Q: What does ML-DFT-HSE06 give for the (10-14) face of NiTiO3 (nickel titanate) (space group R-3) (from the bulk band edges)?
A: The VBM depth below vacuum is 7.88 eV.